# Estimates from a network trained on simulations for possibly hypothetical materials

compound, space group, case, functional, result
tetragonal CsGe, "I4_1/acd, No. 142", at 300 K, ML-r²SCAN, heat-capacity-weighted relative anharmonic linewidth (% of phonon frequency) 5.64
cubic Er4Os7Zn6, "Im-3m, No. 229", -, ML-r²SCAN, reflectivity at 550 nm 58.0 %
tetragonal MgCu9Ba2, "P4/mmm, No. 123", -, ML-r²SCAN, plasmonic figure of merit −ε′/ε″ at 633 nm 0.88
P6_3/mmc CuS(0001) on P-3m1 PdTe2(0001), -, -, ML-r2SCAN+rVV10, ΔΦ (CuS relative to PdTe2) -1.15 eV